Learned estimates of DFT results for possibly hypothetical materials (not calculations)

Calculations on the Nb3Lu/a-HfO2 interface with ML-r²SCAN (remark: a learned potential made the glass) yield a work per unit area to separate the interface without relaxation of 3.52 J/m².
Calculations on amorphous Hf29Zr25Al25Mg21 oxide with ML-r²SCAN (remark: a learned potential made the glass) yield a static dielectric constant ε_0 of 16.3.